Properties predicted by machine learning for materials that may not exist (not calculations)

With ML-HSE06 + spin-orbit coupling, we obtain for the AlAs1−xSbx (x = 0.9375)/InAs heterojunction grown on InP(001) (remark: this method failed a lab check) a hole barrier from the first layer into the second of 0.28 eV.

Calculations on the (10-10) face of Cs2Rb4Ti3F18 in P-3m1, trigonal with ML-r²SCAN yield a surface energy of 0.19 J/m².

With ML-r²SCAN+rVV10, we obtain for Be2SiSe4 in I-4, tetragonal a predicted band gap of 2.18 eV.

With ML-r²SCAN+rVV10 with HSE06 band edges, we obtain for monolayer PtS2 on Cu(100) (remark: this method failed a lab check) an electron barrier of 1.03 eV.

Calculations on the TaSi2–AlGaAs2 (001) interface with ML-r²SCAN yield an interface energy of 1.65 J/m².

Calculations on substitutional tin on the indium site (Sn_In) in GaIn3Sb4 in P-43m, cubic with ML-HSE (remark: further charges may be stable) yield a transition level above valence band (+1/0) of 0.40 eV.

Calculations on glassy Si0.85Sn0.07Ga0.05Zn0.03O1.945 with ML-r²SCAN (remark: a learned potential made the glass) yield a static dielectric constant of 4.53.

With ML-r²SCAN, we obtain for an amorphous SiO2/HfO2 stack with an oxide layer whose cations are 50% scandium and 50% vanadium (remark: a learned potential made the glass; this method failed a lab check; the HfO2 is largely crystalline) a threshold shift of -0.157 V.

Calculations on a BeS (110)/Ba2TiO4 (10-1) junction with ML-r²SCAN+rVV10 (remark: this method failed a lab check) yield a work of separation of 1.21 J/m².

With ML-r²SCAN with hybrid band edges, we obtain for an a-Be0.9Si0.1O1.1/MoS2 monolayer stack (remark: a learned potential made the glass; this method failed a lab check) an electron barrier of 3.71 eV.

Calculations on amorphous SiO2/HfO2 with an oxide layer of 75% Te and 25% Ti with ML-r²SCAN (remark: a learned potential made the glass; this method failed a lab check; the HfO2 is largely crystalline) yield a threshold shift of -0.784 V.

Calculations on Ba7Al6HfO18 in R-3, rhombohedral with ML-r²SCAN yield an electronic permittivity by r2SCAN of 3.26.

With ML-r²SCAN, we obtain for a neutral missing oxygen atom (v_O) in Nb2Te2O11 in C2/c, monoclinic (O-rich limit) a defect formation energy of 1.91 eV.

Calculations on La0.5Y0.5ScO3/AgTa0.75Nb0.25O3 on LaAl0.75Ga0.25O3(001) with an ML model of a dielectric-dependent hybrid + spin-orbit coupling (remark: this method failed a lab check) yield an electron barrier from the first layer into the second of -2.80 eV.

With ML-r²SCAN, we obtain for Ir and Sc on each other's sites in Ba6Sm2Sc3Ni3Ir5 in P4/mbm (charge: 0) an energy to exchange two nearby atoms of 2.52 eV.

With ML-r²SCAN, we obtain for the (51-2) face of Mg4In7Bi in C2/m, monoclinic a surface energy of 0.43 J/m².

Calculations on an Ag (100)/BaI2 (001) junction with ML-r²SCAN+rVV10 (remark: this method failed a lab check) yield a work of separation of 0.51 J/m².

With ML-r²SCAN, we obtain for the (11-22) face of Nb4As3O in P63/mmc, hexagonal a work function of 4.12 eV.

With ML-r²SCAN with HSE06's shift, we obtain for glassy La0.61Si0.39OxNy (N/(N+O) = 0.27) (remark: a learned potential made the glass; this method failed a lab check) a predicted Tauc gap of 4.00 eV.

With ML-r²SCAN, we obtain for Ag4BrP12 in P21/c, monoclinic an energy of formation of -0.07 eV per atom.

Calculations on delafossite-type CuNbN2 with ML-HSE06, on the structure from r²SCANh yield an electronic permittivity in HSE06 of 12.8.

Calculations on the (10-10) face of SnPd3Ge2 in P-62m, hexagonal with an ML model of the study of adsorption in HSE06 (starting from r²SCAN+rVV10's structures) yield an adsorption energy of S by HSE06 of -0.36 eV.

Calculations on BaMg2BiAs in Fddd, orthorhombic with ML-r²SCAN yield a hole mass of 0.46 m_e.

Calculations on a largely disordered CdTc electrode on a-ZrO2, interfacial oxygen 2 nm⁻² with ML-r²SCAN (remark: a learned potential made the glass) yield a unrelaxed work of separation of 2.11 J/m².